Ca<sub>2</sub>InPN<sub>4</sub> (P-3m1), temperature: 300; ML-r2SCAN+rVV10; isotropic average of the lattice thermal conductivity tensor at 300 K without isotopic disorder (phonon Boltzmann equation, r2SCAN meta-GGA) 10.7 W/(m K)
Ba<sub>2</sub>ZnS<sub>3</sub> (Pnma), evaluated at temperature T = 300 K; ML-DFT (r2SCAN); monoisotopic lattice thermal conductivity 1.99 W/(m K)
Al<sub>2</sub>Zn<sub>2</sub>SeS<sub>4</sub> (Cm), evaluated at temperature T = 300 K; ML-DFT (r2SCAN); monoisotopic lattice thermal conductivity 11.5 W/(m K)
Ba<sub>2</sub>ScBe<sub>4</sub>Ga<sub>4</sub>AsO<sub>15</sub> (Pna2<sub>1</sub>); ML-DFT (r2SCAN); isotropic average of the lattice thermal conductivity tensor at 300 K without isotopic disorder (phonon Boltzmann equation, r2SCAN meta-GGA) 1.87 W/(m K)